{"compound": "Hf2MoPdCu2Ga2", "space_group": "P-4m2", "method": "ML-r2SCAN", "resistivity–mean free path product (ρλ) [×10⁻¹⁶ Ω m²]": 23.3}